Estimated by a model fitted to DFT

compound & space group & system & theory & binding energy of the complex (> 0 is attractive) for (O$_{\mathrm{C}}$-Te$_{\mathrm{Si}}$)$^{0}$ from O$_{\mathrm{C}}^{0}$ + Te$_{\mathrm{Si}}^{0}$ [eV] \\
\hline
4H-silicon carbide & P6$_{3}$mc & complex formed by oxygen at the carbon position and tellurium at the silicon position (OC–TeSi) & surrogate HSE06 & 2.26 \\